Machine-learning estimates, not calculations

ML-HSE06 run on 4H-silicon carbide [P6_3mc, no. 186], Be atom occupying a C lattice site adjacent to a vanadium atom occupying a Si lattice site (remark: shallow levels aren't counted) finished: E_CBM - E(0/-) = 2.14 eV